ML-r²SCAN+rVV10 predicts that Ge₅₀Se₃₆Te₁₄ glass (remark: a learned potential made the glass) has a mass density of 5.00 g cm⁻³.

ML-DFT (r2SCAN) gives amorphous Ta83Mo13Si4 (remark: a learned potential made the glass) a mass density of 15.10 g cm⁻³.

ML-r²SCAN+rVV10 predicts that amorphous P31Ge26S43 (remark: a learned potential made the glass) has a mass density of 2.97 g cm⁻³.

ML-r²SCAN+rVV10 predicts that Ge₃₄P₁₉S₃₉Si₈ glass (remark: a learned potential made the glass) has a mass density of 3.26 g cm⁻³.